Please note that all values here are machine-learned estimates of the indicated method's results, not actual calculations or measurements. Some random noise has been added.

Modelling a complex of P on the Ge sublattice and the Br-on-Ge substitution at nearest-neighbour separation in SiGe, ordered as zinc blende (the real alloy is random) with estimated HSE06, one finds that the neutral-pair binding energy is 0.8 eV.
The estimated HSE06 result for the interstitial trapping energy of one B atom in an interstitial position held at the vacancy-centred SeV cluster in germanium (remark: all defects neutral) is 4.3 eV.
Using estimated HSE06, we find that the pair stabilization energy (energy saved by combining two neutral defects into a neutral complex) for the B-on-Si substitution immediately neighbouring one Cr atom in an interstitial position in SiGe, ordered as zinc blende (the real alloy is random) is about 1.47 eV.
The estimated HSE06 number for the trapping energy (energy released when the neutral cluster binds one more neutral interstitial) of an interstitial Na atom trapped by the TeV complex in germanium is 1.6 eV.
Turning to the nearest-neighbour pair of an interstitial Ta atom and the Be-on-Si substitution in SiGe, ordered as zinc blende (the real alloy is random), the estimated HSE06 pair binding energy (neutral charge states, negative if unbound) amounts to about 2.1 eV.
The association energy (energy released on pairing, with all species neutral) for interstitial N adjacent to the Al_Ge substitutional defect in SiGe, ordered as zinc blende (the real alloy is random), according to estimated HSE06, is 1.7 eV.
